Estimated by a model fitted to DFT

Compound & Symmetry & Case & Method & Remark & Result \\
\hline
monoclinic ZrO2 & - & Nb occupying one Zr site paired with Te occupying one O site at nearest-neighbour distance & ML-HSE06 & shallow levels aren't counted & position of the -1/-2 level above the VBM 5.14 eV \\
4H-SiC & - & Bi_C–V_C pair with charge -1 & estimated HSE06 & - & migration enthalpy 5.13 eV \\
bixbyite In2O3 & Ia-3 & interstitial Li and Al occupying one In site on neighbouring sites & ML-HSE06 & - & neutral-state association energy 0.2 eV \\
monoclinic HfO2 & - & one In atom in place of a host Hf atom immediately neighbouring Y on the Hf sublattice & ML-predicted HSE06 & shallow levels aren't counted & thermodynamic 0/-2 level above the valence band 1.13 eV \\